Surrogate-model predictions for possibly hypothetical materials.

Compound	Theory	Remark	Result
amorphous Ta0.8Zr0.2O2.4 on InGaAs2	ML-r2SCAN with hybrid band edges	a learned potential made the glass; this method failed a lab check	conduction band discontinuity (Ta0.8Zr0.2O2.4 relative to InGaAs2) 2.09 eV
erbium disilicate/gallium phosphide	ML-r2SCAN with hybrid band edges	a learned potential made the glass; this method failed a lab check; 4f levels left out	conduction band discontinuity (Er2Si2O7 relative to GaP) 2.23 eV